Estimates for ideal, clean interfaces

* Mo3Si(110)/AlP(110): ML-estimated r²SCAN+rVV10 (remark: this method failed a lab check: work of separation) work of separation 2.8 J/m^2
* InGaAs2(001) [zincblende (100)]/ThCl4(001): ML-estimated r²SCAN+rVV10 work of separation 0.3 J/m^2